Predictions of a model fitted to DFT for materials that may not exist:

formula; symmetry; functional; estimated band gap [eV]
hexagonal STiN; P63mc, hexagonal; ML-r²SCAN; 0.0